## phenakite-type LiGaGeO<sub>4</sub>, (0001)-oriented surface, from the bulk band edges
ML-r2SCAN meta-GGA results
electron affinity: 3.22 eV

## gadolinium ferrite(10-10) surface (P63cm), from the bulk band edges
ML-r2SCAN meta-GGA results
electron affinity: 3.12 eV